LaNi₂Ge₉ (space group R3̄m, no. 166) by ML-r2SCAN meta-GGA -> fraction of daylight transmitted by a 10-nm-thick film 13.3 %
La₂CaZn₃Sn₄ (space group P4̄m2, no. 115) by ML-r2SCAN meta-GGA -> fraction of daylight transmitted by a 10-nm-thick film 20.1 %
La₄Mg₂Sb₇ (space group Pmmn, no. 59) by ML-r2SCAN meta-GGA -> fraction of daylight transmitted by a 10-nm-thick film 30.4 %
Y₄Zr₂Co₂Si₃ (space group Pm, no. 6) by ML-r2SCAN meta-GGA -> fraction of daylight transmitted by a 10-nm-thick film 27.1 %
Gd₃Rh₂ (space group C2/m, no. 12) by ML-r2SCAN meta-GGA -> fraction of daylight transmitted by a 10-nm-thick film 25.8 %
Y₃Mg₂Os (space group P4/mmm, no. 123) by ML-r2SCAN meta-GGA -> fraction of daylight transmitted by a 10-nm-thick film 28.2 %
Sr6MgGa5Au3 (space group I4/mmm) by ML-r2SCAN meta-GGA -> fraction of daylight transmitted by a 10-nm-thick film 30.7 %
BaAu₂SbAs (space group P4/nmm, no. 129) by ML-r2SCAN+rVV10 -> fraction of daylight transmitted by a 10-nm-thick film 30.2 %